These calculated values have been blurred a little, so none is exact

We ran approximate r²SCAN on Cr migration by the interstitial mechanism in Si (Fd-3m) (diamond-cubic, charge +1, unpaired electrons: 5) and found that its 3D migration energy barrier Em is 0.62 eV.
When the lanthanum–vacancy pair moving on the yttrium sublattice in bixbyite Y2O3 (#206) (q = -3) is calculated with approximate r²SCAN, the 3D migration energy barrier Em is 3.29 eV.
When hydrogen interstitial migration in zircon-type HfSiO4 (#141) (q = +1) is calculated with approximate HSE06, the ΔEm ([0 0 1] direction) is 0.07 eV.
When gallium interstitial migration in wurtzite AlN (#186) (q = +1) is calculated with approximate r²SCAN, the barrier to migration along the (0 0 1) plane is 0.08 eV.
We ran approximate HSE06 on iron interstitial migration in zinc-blende AlAs (#216) (q = +1, unpaired electrons: 3) and found that its 3D migration energy barrier Em is 1.02 eV.
We ran approximate r²SCAN on the magnesium–vacancy pair moving on the tungsten sublattice in bcc W (#229) and found that its 3D migration energy barrier Em is 1.82 eV.
We ran approximate r²SCAN on He migration by the interstitial mechanism in GaP (F-43m) (zinc-blende, charge 0) and found that its 3D migration energy barrier Em is 0.72 eV.
When titanium interstitial migration in 3C-SiC (#216) (q = +4) is calculated with approximate HSE06, the 3D migration energy barrier Em is 3.68 eV.